{"formula": "SrCaSe₂", "sg": "#129", "case": "gallium on the calcium site (Ga_Ca)", "xc": "ML-r²SCAN+rVV10 with HSE06 band edges", "remark": "further charges may be stable", "(+/0) defect level above the top of the valence band [eV]": 1.44}
{"formula": "GdLi₁₆Al₇B₈O₃₂", "sg": "#82", "xc": "ML-r2SCAN", "E_form [eV per atom]": -2.75}
{"formula": "AgNbO₃NH₃", "sg": "#173", "case": "at 300 K", "xc": "ML-r2SCAN", "isotopically pure lattice thermal conductivity [W/(m K)]": 2.15}
{"formula": "PrMg2Rh3", "sg": "I4/mmm", "xc": "ML-r2SCAN", "electrical resistivity at 300 K [uOhm cm]": 15.5}
{"formula": "amorphous Si₀.₅La₀.₄₁Zr₀.₀₉O₁.₇₉₅", "xc": "ML-r²SCAN+rVV10", "remark": "a learned potential made the glass", "Young's modulus [GPa]": 79}
{"formula": "Sr₂P₄O₁₂·6H₂O", "sg": "#2", "xc": "ML-r2SCAN", "E_form [eV per atom]": -1.90}
{"formula": "cubic HoTl(110) contact to polar orthorhombic ZrO₂(110)", "xc": "ML-r²SCAN+rVV10 with HSE06 band edges", "remark": "this method failed a lab check; 4f levels left out", "electron Schottky barrier [eV]": 0.85}
{"formula": "Cu(111)–TiO₂(110) (brookite structure) interface", "xc": "ML-r²SCAN+rVV10 with HSE06 band edges", "electron Schottky barrier [eV]": 0.41}
{"formula": "Ca₁₄Gd₇MgIn₇Ni₂O₃₉", "sg": "#1", "xc": "ML-r²SCAN+U", "shear modulus of elasticity [GPa]": 61}
{"formula": "amorphous Si58Ca16Zr14B12 oxynitride with 50% N", "xc": "ML-r²SCAN+rVV10", "remark": "a learned potential made the glass", "density [g/cm³]": 3.15}
{"formula": "RbIn₃Se₄", "sg": "#97", "case": "(110) surface", "xc": "ML-r²SCAN+rVV10", "surface energy σ [J m⁻²]": 0.35}
{"formula": "body-centered cubic Nb(110) contact to trigonal Se(101̄0)", "xc": "ML-r²SCAN+rVV10 with HSE06 band edges", "remark": "this method failed a lab check", "electron Schottky barrier [eV]": 1.20}
{"formula": "Sr5Rh19P12", "sg": "P-62m", "case": "(10-10) surface", "xc": "ML-r2SCAN", "surface energy σ [J m⁻²]": 1.33}
{"formula": "RbAgHfS₃", "sg": "#11", "xc": "ML-r2SCAN", "average lattice thermal conductivity κL at 300 K without isotope scattering (Boltzmann transport equation, r2SCAN) [W/(m K)]": 1.26}
{"formula": "amorphous Si₀.₆₆Al₀.₃₄OxNy (N/(N+O) = 0.67)", "xc": "ML-r²SCAN+rVV10", "remark": "a learned potential made the glass", "density [g/cm³]": 2.98}
{"formula": "amorphous La₀.₄₉Ta₀.₃₄Si₀.₁₇O₁.₉₂₅", "xc": "ML-r2SCAN", "remark": "a learned potential made the glass", "estimated E_gap (incl. tail states) [eV]": 4.14}